Compound, Space group, Method, Highest polar longitudinal frequency [cm-1]
Ca(OH)Cl, P63mc, ML-DFT (r2SCAN), 3768
WPdO4, C2/c, ML-PBEsol+U, 907